# Surrogate-model predictions for possibly hypothetical materials (not calculations)

| compound | symmetry | system | method | remark | result |
|---|---|---|---|---|---|
| Sr16H16ClN3O4 | P-1, #2 | - | ML-r2SCAN+rVV10 | - | electron effective mass m* 1.54 m0 |
| PtHgSb | F-43m, #216 | - | ML-r2SCAN+rVV10 | - | plasma frequency 6.17 eV |
| B3O3N | P63/m, #176 | O interstitial (O(i)) | ML-r2SCAN with HSE06 band edges | further charges may be stable | donor level (1+/0) above Ev 0.61 eV |
| Pt(100) on top of CuCrO2(1-102) | - | - | ML-r2SCAN+rVV10 | this method failed a lab check | work of separation 1.89 J/m^2 |